Estimates, from a fitted model

# ML-estimated static dielectric constant
SrBa$_{2}$O$_{3}$ | 35.2
CeBa$_{2}$SbO$_{6}$ | 20.6
TiVEuO$_{6}$ | 20.5
TbLaO$_{3}$ | 27.8
TiGd$_{2}$O$_{5}$ | 17.2
TiZrCaO$_{5}$ | 40.6
K2SeW3O12 | 16.5
Zr$_{6}$Na$_{7}$Br$_{31}$ | 8.1
R3c TaKS$_{3}$ | 51
SrHf0.61Ti0.39O3 | 54
Pd$_{2}$In$_{2}$O$_{7}$ | 15.8
MoMgCd$_{2}$O$_{6}$ | 20.1
Co$_{3}$NdB$_{4}$O$_{12}$ | 10.6
ZnBr2O6 | 7.1
SnHN | 10.6
Pb$_{2}$CBr$_{2}$O$_{6}$ | 23.1
DyRbCl$_{4}$ | 6.5
NiBa$_{2}$Si$_{2}$O$_{7}$ | 8.8
Sr$_{2}$HfMn$_{0.9}$Co$_{0.1}$O$_{6}$ | 24.8
ZrRb$_{2}$Si$_{3}$O$_{9}$ | 8.2
I4/mmm Nd$_{0.16}$Gd$_{1.84}$CuO$_{4}$ | 18.0
Sr7Re2NiIr2O19 | 18.5
BaNaB2As3 | 13.4
Ho<sub>2</sub>CuO<sub>4</sub> | 16.5
RhBa$_{3}$Br$_{9}$ | 8.5
P2$_{1}$2$_{1}$2 CuWTeO$_{6}$ | 16.2
TiCeO$_{4}$ | 28.2
P$\bar{1}$ BiNa$_{3}$O$_{3}$ | 10.4
Ga$_{2}$Y$_{4}$S$_{2}$O$_{15}$ | 10.7
NdNaSrGe$_{3}$O$_{9}$ | 10.8
Ba$_{1.4}$Sr$_{0.6}$DyNbCe$_{0.018}$O$_{6.04}$ | 37.8
Mn4Ge2PtO10 | 12.6